ML-r2SCAN predicts that ZrNbGa₂Ge₄ (P4mm) has a lowest plasmon of 17.7 eV.
ML-r2SCAN predicts that Mg₂MnF₆ (Pnnm) has an electronic polarisability of 6.8 Å³ per formula unit.
ML-r2SCAN shifted to the HSE06 gap+SOC gives Ba₄MgMoSe₂O₁₄ (P2₁) an efficiency of an ideal solar cell 0.5 μm thick by direct absorption of 0.2 %.
ML-r2SCAN predicts that K₉Ge₂O₈(NO₃) (P1) has a gap slope with pressure of 82 meV/GPa.
ML-r2SCAN gives Y2NiGa7 (P4mm) a states at Fermi level with spin-orbit coupling of 0.208 per eV per atom.
ML-r2SCAN+rVV10 gives Ga₂Cu₂TeSe₇Br₄ (P1̄) a density of 4.87 g/cm³.
ML-r2SCAN predicts that Zn₃FeSn₂O₉ (P3̄m1) has a states at Fermi level of 0.134 per eV per atom.
ML-r2SCAN predicts that Nb₄Cu₆GeSb₇ (I4̄3m) has a cohesive energy of 4.08 eV/atom.
ML-r2SCAN+U predicts that SrSb₂O₄ (P4₂/mbc) has an electron mass (along c) of 0.95 m_e.
ML-r2SCAN gives Cu₂Au₃Zn₄ (C2/m) an interband ε2 (2 eV) of 7.0.
ML-r2SCAN predicts that Th₃Zn₂Si₃ (Cmcm) has a resistivity times mean free path along best axis of 24.5 ×10⁻¹⁶ Ω m².
ML-r2SCAN gives Fe₃Cu₃₁Te₁₂S₁₈ (P4̄3m) a longitudinal sound speed of 4.14 km/s.